Learned estimates of DFT results for materials that may not exist:

With ML-r2SCAN+rVV10, we obtain for Be5PoTe4 [I-4] a m_h of 0.43 m₀.
With ML-r2SCAN+rVV10, we obtain for a neutral Y vacancy in YAlSe3 [P21/c] (Y-rich) a formation energy E_f of 7.65 eV.
With ML-r2SCAN meta-GGA, we obtain for CaAl2 on Ga2AsSb(001) an interface energy E_int of -0.16 J/m².
Calculations on CdSe/Cd0.8125Mg0.1875S0.9375Se0.0625 on Zn0.125Cd0.875Se(001) with ML-HSE06+SOC (remark: this method failed a lab check) yield an E_v(CdSe) - E_v(Cd0.8125Mg0.1875S0.9375Se0.0625) of 0.50 eV.
With ML-HSE06+SOC, we obtain for the In0.375Ga0.625As0.75P0.25/ZnTe interface, coherently strained to (110)-oriented GaAs (remark: this method failed a lab check) an E_v(In0.375Ga0.625As0.75P0.25) - E_v(ZnTe) of -0.30 eV.
With ML-HSE06 on a learned potential's paths, we obtain for Hg_i diffusion in CuHg2BS4 [Pmn21] (ion charge: 1, path: the easiest) a migration barrier of 0.32 eV.
Calculations on the (11-20) facet of CuBeAlSn2S7 [P61] with ML-r2SCAN meta-GGA yield a surface formation energy of 0.48 J/m².
Calculations on a neutral O vacancy in Ag3VO4 [I-42m] (O-rich) with ML-r2SCAN+U yield a formation energy E_f of 2.89 eV.
Calculations on H_i in Tl2HgGeTe2S2 [C2] (growth conditions most conducive to defect formation) with ML-r2SCAN+rVV10 with HSE06 band edges (remark: further charges may be stable) yield a defect formation energy at mid-gap of 1.08 eV.
Calculations on Ca9Bi3Co4O24 [P1] with ML-r2SCAN+U yield an electron effective mass m* of 10.9 m₀.
With ML-r2SCAN meta-GGA, we obtain for the (110) facet of BeSnSiO5 [C2/c] (from the bulk band edges) a valence band maximum below the vacuum level of 8.59 eV.
With ML-RPBE, we obtain for the (001) facet of CaHfTaIr2 [I-4m2] a N adsorption energy (RPBE) of -0.98 eV.
Calculations on the O_Zr + Zr_O antisite pair in zirconium(IV) oxide (ZrO2) [P4/n] (charge: 0) with ML-r2SCAN meta-GGA yield a defect formation energy E_form of a closely spaced antisite pair of 10.62 eV.
Calculations on H_i in Bi2Te2S [R-3m] with an ML model of the study of a defect (r2SCAN+rVV10, against HSE06's band edges) (remark: further charges may be stable) yield an E_form (mid-gap Fermi level, growth conditions favoring the defect) of 1.35 eV.
With ML-r2SCAN meta-GGA, we obtain for RuB2 on GaN(000-1) an interface energy E_int of 1.97 J/m².
Calculations on the (11-28) facet of SrCa7As4Br4 [P63/mmc] with ML-r2SCAN meta-GGA yield a surface formation energy of 0.60 J/m².